Estimates for ideal, clean interfaces

Within ML-r2SCAN+rVV10, the Ir (001)/B-terminated CuAl2-structured Ta$_{2}$B (001) interface (remark: this method has passed no lab check, and failed one on pairs that react) is found to have a work of separation of 5.96 J/m².
the Rh (111)/Ta-terminated TaN (0001) (ε-TaN type) interface was studied in ML-r2SCAN+rVV10 (remark: this method has passed no lab check, and failed one on pairs that react), where its work of separation equals 6.81 J/m².
Within ML-r2SCAN+rVV10, a NbP (103)/ZrSi$_{2}$ (021) junction is found to have a work of separation of 2.16 J/m².
Within ML-r2SCAN+rVV10, P6/mmm BaAg5(11-21) on P3221 SiO2(10-10) (remark: this method failed a lab check: work of separation) is found to have a work of separation of 2.1 J/m².
Fm-3m Al(100) on P-3m1 Co2AlSi2(01-11) was studied in ML-r2SCAN+rVV10, where its work of separation equals 2.88 J/m².
Within ML-r2SCAN+rVV10, the Tl (0001)/antifluorite-structured Li$_{2}$O (111) interface (remark: this method failed a lab check: a work of adhesion's change between two substrates) is found to have a work of separation of 0.39 J/m².
a Co$_{2}$FeSi (110)/LaGaO$_{3}$ (001) junction was studied in ML-r2SCAN+rVV10 (remark: this method failed a lab check: work of separation), where its work of separation equals 1.79 J/m².
Pbcn FeAl3Si2(110) on P63/mmc Na3P(0001) was studied in ML-r2SCAN+rVV10 (remark: this method failed a lab check: work of separation), where its work of separation equals 1.09 J/m².
Cu(001) on ThO2(111) (fluorite structure) was studied in ML-r2SCAN+rVV10 (remark: this method failed a lab check: a work of adhesion's change between two substrates), where its work of separation equals 1 J/m².
a TiB$_{2}$ (10$\bar{1}$1)/Mg (0001) junction was studied in ML-r2SCAN+rVV10, where its work of separation equals 2.25 J/m².
Within ML-r2SCAN+rVV10, Fm-3m Au(111) on F-43m NbRuSb(110) (remark: this method failed a lab check: work of separation) is found to have a work of separation of 2.45 J/m².
Within ML-r2SCAN+rVV10, a HgIn (10$\bar{1}$4)/ZrS (001) junction is found to have a work of separation of 0.82 J/m².
Within ML-r2SCAN+rVV10, a BaNbO$_{3}$ (100)/AlB$_{2}$ (0001) junction is found to have a work of separation of 2.39 J/m².
an InAs (100)/CuGaO$_{2}$ (01$\bar{1}$2) junction was studied in ML-r2SCAN+rVV10, where its work of separation equals 0.78 J/m².
Within ML-r2SCAN+rVV10, a Fe (110)/BaCu$_{2}$S$_{2}$ (100) junction (remark: this method failed a lab check: work of separation) is found to have a work of separation of 2.37 J/m².
Pm-3n W(100) on Fd-3m C(100) was studied in ML-r2SCAN+rVV10 (remark: this method failed a lab check: work of separation), where its work of separation equals 4.69 J/m².
Within ML-r2SCAN+rVV10, a TiSe (10$\bar{1}$0)/Al (111) junction is found to have a work of separation of 1 J/m².
Within ML-r2SCAN+rVV10, a Cr$_{2}$AlC (0001)/Ru (10$\bar{1}$0) junction is found to have a work of separation of 5.85 J/m².
an Al (111)/Lu$_{2}$Sn$_{2}$O$_{7}$ (110) junction was studied in ML-r2SCAN+rVV10 (remark: this method failed a lab check: work of separation), where its work of separation equals 1.5 J/m².
Within ML-r2SCAN+rVV10, a RbLaO$_{2}$ (0001)/Ba$_{3}$P$_{4}$ (100) junction is found to have a work of separation of 0.2 J/m².
Within ML-r2SCAN+rVV10, a TaC (100)/AgTcO$_{4}$ (112) junction (remark: this method failed a lab check: work of separation) is found to have a work of separation of 1.6 J/m².
a SrAl$_{4}$O$_{7}$ (100)/rhombohedral InSe (0001) junction was studied in ML-r2SCAN+rVV10, where its work of separation equals 0.31 J/m².
Within ML-r2SCAN+rVV10, P4/mmm TaRu(111) on Pm-3m PrMg(110) is found to have a work of separation of 3.34 J/m².
Within ML-r2SCAN+rVV10, Pm-3m YZn(100) on P63/mmc Os(0001) is found to have a work of separation of 3.84 J/m².
a TiW (100) [bcc (100)]/LiCl (100) junction was studied in ML-r2SCAN+rVV10 (remark: this method failed a lab check: work of separation), where its work of separation equals 0.53 J/m².
Within ML-r2SCAN+rVV10, Cmcm ZrGe2(010) on Fddd Ag2SO4(011) (remark: this method failed a lab check: work of separation) is found to have a work of separation of 1.73 J/m².
Within ML-r2SCAN+rVV10, Fm-3m Co(110) on Fd-3m ScNi2(100) is found to have a work of separation of 4.17 J/m².
Within ML-r2SCAN+rVV10, a SrRuO$_{3}$ (010)/La$_{4}$Ti$_{3}$O$_{12}$ (10$\bar{1}$4) junction (remark: this method failed a lab check: work of separation) is found to have a work of separation of 1.6 J/m².
I4/mcm Hf2Si(001) on F-43m YNiBi(100) was studied in ML-r2SCAN+rVV10 (remark: this method failed a lab check: work of separation), where its work of separation equals 2.87 J/m².
Within ML-r2SCAN+rVV10, Pm-3m YPt3(100) on P4/nmm AgLaOS(001) (remark: this method failed a lab check: work of separation) is found to have a work of separation of 2.28 J/m².
a Pd$_{7}$Se$_{2}$ (10$\bar{1}$)/ZnAl$_{2}$Se$_{4}$ (100) junction was studied in ML-r2SCAN+rVV10 (remark: this method failed a lab check: work of separation), where its work of separation equals 1.23 J/m².
the Sn (100)/cubic perovskite-structured KTaO$_{3}$ (110) interface was studied in ML-r2SCAN+rVV10 (remark: this method failed a lab check: a work of adhesion's change between two substrates), where its work of separation equals 0.56 J/m².